Formula; Symmetry; Case; Method; Remark; Result
Ba3S2O9; P63/mmc; Ta on S's site; an ML model of the study of a defect (r2SCAN, against HSE06's band edges, with one trapped carrier's self-interaction removed); further charges may be stable; E_f(defect) at E_F = (E_V + E_C)/2 for the most favorable chemical potentials 0.98 eV
CaTiSiO5; C2/c; interstitial N, in the growth that favours it most; ML-r2SCAN with HSE06 band edges; further charges may be stable; E_form (E_F at midgap) 4.37 eV
Mn2HgYTeS3; Cm; S vacancy, in the growth that favours it most; ML-r2SCAN+rVV10 with HSE06 band edges; further charges may be stable; E_form (E_F at midgap) 1.91 eV
mercury sulfide; P3221; La dopant on a Hg site, growth conditions giving the lowest defect formation energy; ML-r2SCAN+rVV10 with HSE06 band edges; further charges may be stable; E_form (E_F at midgap) 1.06 eV